Formula & Symmetry & Theory & Result \\
\hline
Ga2InB2As5(321) surface & #5 & ML-r2SCAN+rVV10 & surface energy 0.9 J/m² \\
CoAlO4H2 & #6 & ML-r2SCAN+rVV10 & mean electron mass 3 electron masses \\